Estimated by a model fitted to DFT

Task: estimate the surrogate r2SCAN+rVV10 result for P63/mmc NiAs(10-10) on Pm-3m CoAl(110).
Answer: ideal work of separation 2.34 J/m²

Task: estimate the surrogate r2SCAN+rVV10 result for face-centered cubic Th(100)/B2 LiTl(100).
Answer: ideal work of separation 2.24 J/m²